According to ML-r2SCAN, monoclinic ordered Mg₃Zr₃.₅Ti₀.₅Si (space group C2/m) has an ωp of 2.02 eV.
According to ML-r2SCAN, tetragonal Mg₁₂Zn₂GaAu (space group P4₂/mmc) has an ωp of 6.12 eV.
According to ML-r2SCAN, tetragonal Fe₁₄RhIr (space group P4/mmm) has an ωp of 5.02 eV.
At the ML-r2SCAN level, trigonal CaPdGe₂ (space group P3m1) shows an ωp of 4.58 eV.
According to ML-r2SCAN, orthorhombic Sr₃Pt₃Zn (space group Cmcm) has an ωp of 3.11 eV.
At the ML-r2SCAN level, BaMgPtAg (space group R3m) shows an ωp of 4.22 eV.
At the ML-r2SCAN level, Na2PtZn (space group P21/m) shows an ωp of 4.34 eV.
According to ML-r2SCAN, monoclinic ScZr₃Pd (space group Pm) has an ωp of 2.48 eV.
At the ML-r2SCAN level, tetragonal BaIr₂Ga₂ (space group I4/mmm) shows an ωp of 2.68 eV.
At the ML-r2SCAN level, orthorhombic CaNp₂InP₂Pd₁₀ (space group Cmcm) shows an ωp of 2.51 eV.
According to ML-r2SCAN, tetragonal Y₅ZrZn₄ (space group P4/mmm) has an ωp of 2.87 eV.
According to ML-r2SCAN, In2Si2Ir3Pd10Pt3 (space group P4mm) has an ωp of 3.77 eV.